Estimates, from a fitted model

Columns: ML-estimated static dielectric constant; ML-estimated Young's modulus [GPa]; ML-estimated enthalpy of formation [eV/atom]; ML-estimated volume per atom V₀ [Å³]
Nb4BaO11 76 140 -2.99 13.27
Nd2 Ni1 Ru1 S6 20 97 -1.39 18.74
Sr3Sb2I3Br9 13 20.4 -1.47 35.9
Cd2(TeO4)(OK)2 10 88 -1.56 15.27
AgCO 8 45.6 -0.33 13.63
Cu1 Gd2 Mn1 O6 19 174 -2.71 11.30